Task: estimate the ML-r2SCAN result for W/Ti site exchange in Ti$_2$W (P$\bar{3}$m1, No. 164) (charge: 0).
Answer: energy to exchange two nearby atoms 0.24 eV

Task: estimate the ML-r2SCAN+rVV10 result for Al/Y site exchange in YAlSb$_2$ (P$\bar{4}$m2, No. 115) (charge: 0).
Answer: energy to exchange two nearby atoms 1.18 eV